Surrogate-model predictions

## lanthanum fluoride selenide (10-12) with a manganese aluminum (001) overlayer
ML-estimated r²SCAN+rVV10 results
remark: this method failed a lab check: work of separation
work of separation: 1.28 J m-2

## niobium diboride (0001) with a SrPd5 (0001) overlayer
ML-estimated r²SCAN+rVV10 results
work of separation: 5.31 J m-2